Approximate values from a learned model for materials that may not exist:

Ba6O7F5 [P21] by ML-r2SCAN+U => electron effective mass 14.9 m_e
amorphous Ge19Si4S77 by ML-hybrid DFT (HSE06) (remark: a learned potential made the glass) => estimated gap without tail states 3.23 eV